- hexagonal rhenium(10-10)/hexagonal BaAgSb(10-10) interface: ML-r2SCAN+rVV10 with HSE06 band edges (remark: this method failed a lab check) n-type Schottky barrier 0.59 eV
- cubic AuZn(100)/trigonal tellurium(10-10) interface: ML-r2SCAN+rVV10 with HSE06 band edges (remark: this method failed a lab check) n-type Schottky barrier 0.26 eV
- hexagonal titanium diboride (10-12)/orthorhombic PtGeSe(010) interface: ML-r2SCAN+rVV10 with HSE06 band edges (remark: this method failed a lab check) n-type Schottky barrier 0.24 eV
- hexagonal cadmium(0001)/cubic barium zirconate (100) interface: ML-r2SCAN+rVV10 with HSE06 band edges (remark: this method failed a lab check) n-type Schottky barrier 1.28 eV